Approximate values from a learned model for known or invented materials.

When AlSi/a-SiO2 is calculated with ML-DFT-r2SCAN (remark: a learned potential made the glass; this method failed a lab check), the effective work function (EWF) is 3.9 eV.